# Machine-learning estimates for possibly hypothetical materials (not simulated directly)

orthorhombic La2Cu2O5 (Cmcm)
functional: ML-r2SCAN+U and HSE06
static dielectric constant: 21.8

triclinic LaZr2PSe8 (P-1)
functional: ML-r2SCAN and r2SCAN+rVV10
static dielectric constant: 12.4

trigonal Nd3InO6 (P3)
functional: ML-r2SCAN+U, with HSE06's ε∞
static dielectric constant: 14.7

BaMg3TiO6 (Amm2)
functional: ML-DFT (r2SCAN)
static dielectric constant: 17.2

Ga2Mo3O12 (R-3c)
functional: ML-r2SCAN+U and HSE06
static dielectric constant: 6.9

Ba3CaO4 (Pm-3m)
functional: ML-PBE0
static dielectric constant: 72

monoclinic MgSnAsSb (Cc)
functional: ML-r2SCAN and r2SCAN+rVV10
static dielectric constant: 13.8

NiIrF6 (R-3)
functional: ML-r2SCAN and HSE06
static dielectric constant: 4.92